orthorhombic ScPbO2Cl (Cmcm)
functional: ML-r2SCAN+rVV10
modulus of rigidity (G): 32.5 GPa

film of copper(111) on anatase-type titanium dioxide (001)
functional: ML-r2SCAN+rVV10
remark: this method failed a lab check
W_sep: 1.03 J/m2

Y3Hf12Nb9Ga41SiHg6 (P-3m1)
functional: ML-r2SCAN
E_f: -0.46 eV/atom

tetragonal Cu2InBS4 (I-4)
functional: ML-HSE06
optical permittivity ε_opt: 6.66